Rough figures, taken from calculations and perturbed at random

{"formula": "monoclinic HfO2", "sg": "P21/c", "case": "La substituting for Hf neighboring Ca substituting for Hf (La(Hf)–Ca(Hf))", "xc": "approximate hybrid DFT (HSE06)", "pairing energy for EF = Ev + Eg/2 (> 0 is attractive) [eV]": -0.15}